Neural-network predictions (not first-principles results)

| Formula | Symmetry | Method | G-modulus [GPa] |
|---|---|---|---|
| Au4 B1 | C2/c | ML-r2SCAN | 21.1 |